Rough figures, taken from calculations and perturbed at random.

Question: For In in place of Al or Ga at the interface of Al0.5Ga0.5As on GaAs(001) (1.56×10¹⁴ per cm²), what is the energy change on moving the impurity from the main interface site to the Ga site in the first atomic layer of Al0.5Ga0.5As in approximate r2SCAN? Answer: about 0.0 eV.
The binding energy Eb (energy cost of separating the pair) for neutral pair from neutral constituents that approximate HSE06 assigns to substitutional boron complexed with substitutional nitrogen in cubic diamond (carbon) is about 5.4 eV.
At the approximate HSE06 level, the energy of segregation to the interface from within GaAs for the Si-for-Al or Si-for-Ga substitution at the heterointerface of AlAs on (001)-oriented GaAs (1.56×10¹⁴ per cm²) is -0.12 eV.
For ZrO2(101) [P4_2/nmc] grown on Al2TiO5(010) [Cmcm], we find the approximate r2SCAN+rVV10 with HSE06 band edges electron barrier from Al2TiO5 into ZrO2 to be about 0.61 eV.
In the case of the AlxGa1−xN (x = 0.375)–AlxGa1−xN (x = 0.125) heterointerface on AlN(0001) (remark: this method failed a lab check: barrier for holes), the hole barrier from Al0.375Ga0.625N into Al0.125Ga0.875N from approximate HSE06 with spin–orbit coupling is about -0.2 eV.
When magnesium substituted for germanium or silicon at the interface of Si0.75Ge0.25 grown on Si(001) (0.84×10¹⁴ per cm²) (remark: the alloy is an ordered stand-in) is treated with approximate r2SCAN, the impurity energy at the interface relative to the Si interior is -0.22 eV.
Approximate HSE06 | Fe on Ga's site next to interstitial N in wurtzite GaN (P63mc) | binding energy Eb (energy cost of separating the pair) for neutral pair from neutral constituents | about 0.98 eV
With the approximate PBE0 functional, the trap level Et − Ev (5+/4+) for oxygen-site carbon complexed with indium-site silicon in c-indium sesquioxide (remark: C_O–Si_In(+5) has rearranged away from the named sites; C_O–Si_In(+5) may not be converged; C_O–Si_In(+4) has rearranged away from the named sites) works out to 1.97 eV.
The approximate r2SCAN+rVV10 with HSE06 band edges functional places the electron barrier from PtTeS into Mo0.25W0.75Te2 for a MoxW1−xTe2 (x = 0.25)/PtTeS van der Waals heterostructure (remark: unreliable, as it has next to no gap) at 0.91 eV.
Going by approximate HSE06, the binding energy Eb (energy cost of separating the pair) for neutral pair from neutral constituents for Mg on In's site next to a vacancy of In in bixbyite In2O3 (Ia-3) should be about 1.17 eV.
Within the approximate r2SCAN approximation, the binding energy Eb (energy cost of separating the pair) for N(O)^{0} + Va(O)^{+} -> (N(O)–Va(O))^{+} for oxygen-site nitrogen complexed with a vacant oxygen site in α-quartz silicon dioxide (remark: N_O–v_O(+1) has rearranged away from the named sites) takes the value about 3.69 eV.
[approximate r2SCAN+rVV10 with HSE06 band edges] The hole barrier from CdI2 into MoSeTe for a MoSeTe/CdI2 van der Waals heterostructure (remark: this method failed a lab check: barrier for holes) is about -1.82 eV.
At the approximate r2SCAN level, the segregation energy at the most favorable site for Pt-doped Pd at 500 K is about -0.28 eV.
The entry for hafnium-site lanthanum complexed with hafnium-site zirconium in polar orthorhombic hafnium dioxide (Pca2_1, no. 29) (remark: the host may rearrange around La_Hf–Zr_Hf(+1); the host may rearrange around La_Hf–Zr_Hf(+2)) records the approximate r2SCAN trap level Et − Ev (2+/+) as -0.37 eV.
